Estimated by a model fitted to DFT

## ScPt(111)/NiGe(101)
ML-estimated r2SCAN+rVV10 results
work of separation: 2.9 J m-2

## NbAs(101)/Th(111)
ML-estimated r2SCAN+rVV10 results
work of separation: 3.1 J m-2

## YH2(111)/ScSi(111)
ML-estimated r2SCAN+rVV10 results
work of separation: 1.7 J m-2

## Pbam Y4C5(010) on Pnma BiCuS2(001)
ML-estimated r2SCAN+rVV10 results
remark: this method failed a lab check: work of separation
work of separation: 2.4 J m-2

## Na(110) on Ti-ended Ti2SnC(0001) (211 MAX structure)
ML-estimated r2SCAN+rVV10 results
remark: this method has passed no lab check, and failed one on pairs that react
work of separation: 1.3 J m-2

## WC(10-10)/NdCd(111)
ML-estimated r2SCAN+rVV10 results
work of separation: 3 J m-2

## YMg(100)/AgBr(100)
ML-estimated r2SCAN+rVV10 results
remark: this method failed a lab check: work of separation
work of separation: 2.4 J m-2

## P4/mcc TaTe4(100) on P6/mmm NbB2(10-11)
ML-estimated r2SCAN+rVV10 results
work of separation: 0.9 J m-2

## AlAs(111)A/GaP(111)B
ML-estimated r2SCAN+rVV10 results
work of separation: 2.8 J m-2

## ZrTe(11-20)/PdCoO2(0001)
ML-estimated r2SCAN+rVV10 results
work of separation: 3.8 J m-2

## TiN(001)/Mo-terminated Mo3Si(001) (A15 type)
ML-estimated r2SCAN+rVV10 results
remark: this method has passed no lab check, and failed one on pairs that react
work of separation: 2.4 J m-2

## P213 PtAl(100) on I41/amd Mo2N(101)
ML-estimated r2SCAN+rVV10 results
work of separation: 3.7 J m-2

## YGe(010)/AgYTe2(100)
ML-estimated r2SCAN+rVV10 results
remark: this method failed a lab check: work of separation
work of separation: 1 J m-2

## Cu(110)/LaYO3(001)
ML-estimated r2SCAN+rVV10 results
remark: this method failed a lab check: work of separation
work of separation: 1.6 J m-2

## Cmcm NiB(010) on I4/mmm VNi3(112)
ML-estimated r2SCAN+rVV10 results
work of separation: 4 J m-2

## P6422 TaSi2(0001) on F-43m InP(110)
ML-estimated r2SCAN+rVV10 results
remark: this method failed a lab check: work of separation
work of separation: 1.7 J m-2

## P6/mmm TaB2(0001) on P63/mmc Zn(0001)
ML-estimated r2SCAN+rVV10 results
work of separation: 3.3 J m-2

## TiRe(110)/Cu2CdSiTe4(110)
ML-estimated r2SCAN+rVV10 results
remark: this method failed a lab check: work of separation
work of separation: 2.3 J m-2

## Pm-3m SrHg(100) on Fm-3m Pb(111)
ML-estimated r2SCAN+rVV10 results
work of separation: 1.3 J m-2

## BaSnO3(100)/KN3(001)
ML-estimated r2SCAN+rVV10 results
work of separation: 0.7 J m-2

## CdTe(110)/BP(100)
ML-estimated r2SCAN+rVV10 results
work of separation: 1.2 J m-2

## LaH2(111)/CaGeN2(110)
ML-estimated r2SCAN+rVV10 results
remark: this method failed a lab check: work of separation
work of separation: 1.9 J m-2

## P-3m1 ZrTe2(0001) on Cmcm YGe(001)
ML-estimated r2SCAN+rVV10 results
work of separation: 0.9 J m-2

## F-43m GaAs(110) on Cmcm BaPdS2(010)
ML-estimated r2SCAN+rVV10 results
work of separation: 0.5 J m-2

## AlB2(10-11)/LaZn(110)
ML-estimated r2SCAN+rVV10 results
work of separation: 2.3 J m-2

## Ca(110)/Ir(110)
ML-estimated r2SCAN+rVV10 results
work of separation: 3.7 J m-2

## Ti2N(110)/AlInN2(110) [wurtzite (10-10)]
ML-estimated r2SCAN+rVV10 results
remark: this method failed a lab check: work of separation
work of separation: 3 J m-2

## I4/mcm Zr2Si(101) on Pnma NiSi(001)
ML-estimated r2SCAN+rVV10 results
work of separation: 3.8 J m-2

## Pm-3m TaIr3(110) on Pnma Ru2Si(001)
ML-estimated r2SCAN+rVV10 results
work of separation: 6.1 J m-2

## AuSn(0001)/PbS(111)
ML-estimated r2SCAN+rVV10 results
remark: this method failed a lab check: work of separation
work of separation: 1 J m-2

## ZnF2(100)/Li2S(110)
ML-estimated r2SCAN+rVV10 results
work of separation: 1.3 J m-2

## Nb3B2(100)/BaAgP(10-10)
ML-estimated r2SCAN+rVV10 results
remark: this method failed a lab check: work of separation
work of separation: 2.1 J m-2